# Estimates from a network trained on simulations (not calculations)

[ML-r²SCAN+rVV10] Mg₃Ta₂Ga₃AgO₁₃ (C2, #5): estimated band gap = 2.79 eV